Values estimated by a neural network for known or invented materials:

We ran ML-r²SCAN+rVV10 on C8H7NS (space group I-42m) and found that its bulk modulus K is 12 GPa.

When CoGe2F6 (space group C2/c) is calculated with ML-HSE06, the predicted band-gap energy is 4.8 eV.

When TiGe (space group Pnma) is calculated with ML-r²SCAN, the average linear thermal expansion coefficient at 300 K is 10 ppm/°C.

We ran ML-r²SCAN on the SrNpTaO₆ (11-22) surface (space group P312) (from the bulk band edges) and found that its ionization potential is 5.6 eV.

We ran ML-r²SCAN on Zn at infinite dilution in face-centered cubic Pt and found that its heat of solution ΔH_sol from the pure element is -1.6 eV.

We ran ML-r²SCAN on YNiAg₄Si₂ (space group R-3m) and found that its predicted band-gap energy is 0.0 eV.

We ran ML-r²SCAN+rVV10 on a neutral Sc vacancy in Sc2TeSe2 (space group Immm) (Sc-rich) and found that its energy of formation is 6.6 eV.

When CuTe on AlGaN2(000-1) is calculated with ML-r²SCAN with HSE06 band edges (remark: this method failed a lab check), the n-type Schottky barrier height is 2.9 eV.

When Te on the Zn site (TeZn) in Mg₂ZnTe₃ (space group Cc) is calculated with ML-HSE06 (remark: further charges may be stable), the (0/+) donor level above the valence band is 0.7 eV.

When melt-quenched amorphous Al₀.₆B₀.₃₅Bi₀.₀₅O₁.₅ is calculated with ML-r²SCAN+rVV10 (remark: a learned potential made the glass), the ρ is 3.2 g/cc.

When a Cu₃Au (111) coating on scheelite-type CaMoO₄ (112) is calculated with ML-r²SCAN+rVV10 with HSE06 band edges, the n-type Schottky barrier height is 0.8 eV.

We ran ML-r²SCAN+rVV10 on melt-quenched amorphous Ta₀.₄₃Si₀.₃₆Zr₀.₁₅B₀.₀₆OxNy (N/(N+O) = 0.2) (remark: a learned potential made the glass) and found that its modulus of elasticity in tension is 101 GPa.

We ran ML-r²SCAN+rVV10 on Ba₃OSe₂ (space group C2/c) and found that its conduction-band effective mass is 0.6 m0.

When Ge vacancy (v_Ge) diffusion in NdCoGe₂ (space group Cmcm) (path: the easiest) is calculated with ML-r²SCAN on a learned potential's paths, the migration energy ΔEm is 1.3 eV.

When orthorhombic SrSnO₃ (101) with a TiSi₂ (001) [Cmcm] overlayer, fit 2 is calculated with ML-r²SCAN+rVV10 with HSE06 band edges (remark: this method failed a lab check), the n-type Schottky barrier height is 0.1 eV.

We ran ML-r²SCAN+rVV10 on (NH₄)₂SO₄ (space group Pna2₁) and found that its E_f is -0.9 eV per atom.

We ran an ML model of the study of adsorption in HSE06 (starting from r²SCAN's structures) on the TiPdO₄ (010) surface (space group Pm) and found that its E_ads(H) from HSE06 is -2.5 eV.

When the Gd₂HfO₅ (101) surface (space group Pnma) (from the bulk band edges) is calculated with ML-r²SCAN, the ionization potential is 6.1 eV.

We ran ML-r²SCAN on the diamond (111)/YB₂ interface and found that its interfacial energy γ is 3.0 J/m².

When the YRu₂Si₂ (103) surface (space group I4/mmm) is calculated with ML-r²SCAN, the work function is 4.2 eV.

We ran ML-RPBE on the CaNi₄B₄ (100) surface (space group P4₂/n) and found that its RPBE Ead(HCOO) is -2.6 eV.

We ran ML-r²SCAN on CdGaAsTe (space group R3m) and found that its direction-averaged phonon thermal conductivity of the isotopically pure crystal at 300 K from the Boltzmann transport equation with r2SCAN is 7 W/(m K).

We ran ML-r²SCAN on crystalline Hf3WN4 on amorphous Al2O3 (remark: a learned potential made the glass) and found that its ideal work of separation with unrelaxed surfaces is 1.1 J/m².

We ran ML-r²SCAN+rVV10 with HSE06 band edges on the cubic Li₂Se (111)/4H-CdBr₂ (0001) [4H polytype] heterojunction and found that its valence-band edge of Li₂Se above that of CdBr₂ is 3.1 eV.